Approximate values from a learned model for known or invented materials (not first-principles results).

Crystal, Symmetry, Case, Functional, Remark, Result
SrGeF6, R-3, -, ML-r2SCAN, -, hole mass 16.1 m_e
titanium containing dissolved lithium at 600 kelvin, -, -, ML-r2SCAN, -, free energy of segregation to grain boundaries -0.16 eV
"LaIr2 on top of Si(001), with C segregation", -, -, ML-r2SCAN, -, interface energy 0.11 J/m²
La/amorphous ZrO2 stack, -, -, ML-r2SCAN, a learned potential made the glass; this method failed a lab check, effective work function 3.60 eV
CaNb/amorphous ZrO2 stack, -, -, ML-r2SCAN, a learned potential made the glass, unrelaxed work of separation 3.26 J/m²
"interface of In0.1875Al0.8125As0.25Sb0.75 with AlAs0.25P0.75, (001) orientation, at the in-plane lattice constant of InP", -, -, ML-HSE06 with spin–orbit coupling, this method failed a lab check, hole barrier from the first layer into the second 0.94 eV
Tl(0001) on BaO-ended BaSnO3(001) (cubic perovskite structure), -, -, ML-r2SCAN+rVV10 with HSE06 band edges, -, electron barrier -0.14 eV
"interface of β-Al1.5In0.25Ga0.25O3 with β-Al1.25In0.25Ga0.5O3, (001) orientation, at the in-plane lattice constant of β-Al0.5In0.25Ga1.25O3", -, -, an ML model of a dielectric-dependent hybrid with spin–orbit coupling, this method failed a lab check, electron barrier from the first layer into the second -0.22 eV
FeCr5GeN, "P3m1, No. 156", "nitrogen vacancy hopping, path: the easiest", ML-r2SCAN on a learned potential's paths, -, migration barrier 2.35 eV
amorphous Ge27Ga10Te37Sn26, -, -, ML-r2SCAN with HSE06's shift, a learned potential made the glass; this method failed a lab check, predicted Tauc gap 0.35 eV
Bi, C2/m, dilute W solute, ML-r2SCAN+rVV10, -, heat of solution from its element 3.55 eV
Pd2Sr2SeO8, "C2/m, No. 12", "(10-1) surface, from the bulk band edges", ML-HSE06, -, ionization potential 6.45 eV
"non-crystalline Se-Zr-Te (35 at.% Zr and 17 at.% Te, balance Se)", -, -, ML-r2SCAN+rVV10, a learned potential made the glass, formation energy -1.08 eV/atom
BaZr2, "P-31m, No. 162", -, ML-r2SCAN, -, resistivity at 300 K 118 μΩ cm
lead tungsten oxide, "P21/c, No. 14", -, ML-r2SCAN, -, static permittivity 26.2
Ru(10-11) contact to 1L MoSi2N4, -, -, ML-r2SCAN+rVV10, -, unrelaxed work of separation 0.62 J/m²
TiMg3Se5, "P2/c, No. 13", -, ML-r2SCAN+rVV10, -, hole mass 0.64 m_e
Ag5GeO4, "P21/c, No. 14", -, ML-r2SCAN, -, energy of formation -0.67 eV per atom
Ga2GeS4, "C2/m, No. 12", (31-2) surface, ML-r2SCAN, -, surface energy 0.15 J/m²
Ba2Hf2N3, "C2/m, No. 12", (100) surface, ML-r2SCAN, -, surface energy 0.60 J/m²
"interface of AlSb with CdSe, (001) orientation, at the in-plane lattice constant of InP", -, -, ML-HSE06 with spin–orbit coupling, this method failed a lab check, hole barrier from the first layer into the second 1.30 eV
S4Mn3In3Nb2O16, "P1, No. 1", -, ML-r2SCAN, -, shear modulus 32.4 GPa
MgHfSe3, Fddd, -, ML-r2SCAN+rVV10, -, bulk modulus 54 GPa
crystalline Ir3V on amorphous ZrO2, -, -, ML-r2SCAN, a learned potential made the glass, unrelaxed work of separation 2.75 J/m²